These calculated values have been blurred a little, so none is exact.

Method: approximate r²SCAN (Ansatz, on VASP's structure, k points: 4); property: electron barrier height shift; structure: S-doped a-Ti0.50Si0.50/Si contact sample 13 (dopant on Si site 2, layer 1, coordination: 2 Ti + 3 Si); value: about -0.23 eV.
The value we adopt for the approximate HSE06+SOC electron barrier height shift of Sb-doped a-Ti0.50Si0.50/Si contact sample 11 (dopant on Si site 1, layer 1, coordination: 3 Ti + 3 Si) is about -0.1 eV.
For the electron barrier height shift of the Se-for-Si substitution at plane 3, site 3 (4-fold coordinated by Si) in a-Co0.50Si0.50-on-Si contact sample 2, approximate r²SCAN (VASP, relaxed) yields -1.06 eV.
The electron barrier height shift for the As dopant occupying void site 3, surrounded by 3 Ti, 2 Ge and 2 Si atoms, in the film of amorphous-Ti0.50(Si,Ge)0.50-on-Si0.5Ge0.5 contact sample 17, according to approximate r²SCAN (VASP, relaxed), is 0.17 eV.
Next is In in a void of the film (site 1, with 1 Ti, 4 Ge and 2 Si as neighbours) at a contact of amorphous Ti0.50(Si,Ge)0.50 on Si0.5Ge0.5, sample 11, where approximate r²SCAN (VASP, relaxed) puts the electron barrier height shift at -0.18 eV.
Note on S-doped a-Co0.50Si0.50/Si contact sample 2 (dopant on Si site 4, layer 2, coordination: 1 Co + 4 Si): electron barrier height shift with approximate r²SCAN (Ansatz, on VASP's structure) is -0.6 eV.
